Estimates, from a fitted model

For each compound: ML-estimated high-frequency dielectric constant; ML-estimated band gap E_g [eV]; ML-estimated thermal conductivity λ [W/(cm K)]
BaZr$_{0.67}$Ti$_{0.33}$O$_3$: 4.73, 3.50, 0.041
Fe$_{0.95}$Cu$_{0.05}$Cr$_2$S$_4$: 11.6, 1.00, 0.028
Ta$_2$SnS$_6$: 12.4, 1.01, 0.023
BaH$_2$As$_2$O$_5$ (C2/m): 3.21, 4.46, 0.014
Ta$_{0.97}$V$_{0.05}$O$_2$: 9.3, 0.31, 0.033
Cu$_3$N$_{0.85}$Br$_{0.15}$O$_{0.396}$: 7.4, 1.68, 0.024
copper strontium tin selenide: 7.7, 1.59, 0.009
Zn3SeTe2: 6.9, 2.21, 0.059
Cd3N2 (P42/nmc): 10.3, 0.39, 0.069
AlRb$_3$P$_2$: 4.90, 1.58, 0.011
Na$_2$ZnSnS$_{1.8}$Se$_{2.2}$: 4.74, 2.25, 0.011
CaTi4Cd0.25Cu2.75O12 (Im-3): 6.4, 1.67, 0.030
Cd$_{0.92}$Zn$_{0.08}$O: 5.2, 2.59, 0.047
SrP$_3$H$_{11}$: 3.48, 4.78, 0.021
ErSr$_3$Br$_9$: 3.28, 5.39, 0.0057
NbHfHoO$_6$: 4.59, 4.15, 0.022
Pb$_{1.83}$Mg$_{1.04}$Nb$_{0.96}$O$_{6.39}$: 5.3, 2.67, 0.014
NaFeP: 11.7, 0.46, 0.08
CoMnCe$_2$O$_6$: 6.2, 1.22, 0.028
Al$_5$AsP$_4$: 7.5, 2.25, 0.24
CoRbO$_2$: 3.88, 1.40, 0.052
Eu3Cr2CoTe4Se3: 11.5, 0.50, 0.0080
V$_4$SiS$_8$: 11.3, 0.47, 0.022
Al0.41In0.05Fe0.0108B0.5292N: 4.14, 4.09, 0.13
CI$_3$: 5.2, 2.44, 0.014